formula  space group  method  remark  result
a-KTe (atomic ratio K:Te = 15:85)  -  ML-r2SCAN+rVV10  a learned potential made the glass  E 19.2 GPa
Zr5As3  P6_3/mcm  ML-DFT (r2SCAN)  -  average linear thermal expansivity at T = 300 K 9.5 ppm/°C
TmMgScCS2  P3m1  ML-DFT (r2SCAN)  -  hole effective mass 0.58 m_0
Ir(100)–monolayer HfS2 interface  -  ML-r2SCAN+rVV10  -  unrelaxed separation energy per unit area 2.03 J/m2